According to ML-r2SCAN+rVV10, P42/mnm RuO2(100) on R-3m MoB2(01-12) (remark: this method failed a lab check) has a work of separation of 3.54 J/m².